Surrogate-model predictions

ML-r2SCAN+rVV10 gives a Mo$_2$B(001)/Al(100) stack an ideal work of separation (W$_{sep}$) of 4.47 J/m².